Crystal, Symmetry, Functional, Remark, Highest optical phonon frequency at Γ [cm-1]
C34H30O8, "P-1, #2", ML-DFT (r2SCAN), without LO-TO splitting, 3226
Nd2Sn2S7, Fd-3m, ML-DFT (r2SCAN), without LO-TO splitting, 349